Approximate values from a learned model for possibly hypothetical materials (not first-principles results):

Calculations on Ta4Ni2C (space group C2) with ML-r²SCAN yield an interband ε2 (3 eV) of 16.6.
Calculations on LaY7Zr16Ag8 (space group C2) with ML-r²SCAN yield an interband ε2 (3 eV) of 11.9.
Calculations on Sr2La2Zn (space group C2/m) with ML-r²SCAN yield an interband ε2 (3 eV) of 5.75.
Calculations on Pt2AgCu3 (space group P4/mmm) with ML-r²SCAN yield an interband ε2 (3 eV) of 10.3.
Calculations on YPd7Si2 (space group I4/mmm) with ML-r²SCAN yield an interband ε2 (3 eV) of 13.9.
With ML-r²SCAN, we obtain for Zr4ScNb5V (space group C2/m) an interband ε2 (3 eV) of 16.7.
With ML-r²SCAN, we obtain for AgSnIn3 (space group Fd-3m) an interband ε2 (3 eV) of 6.90.
Calculations on Y2Zr3Au (space group P2_1/m) with ML-r²SCAN yield an interband ε2 (3 eV) of 12.1.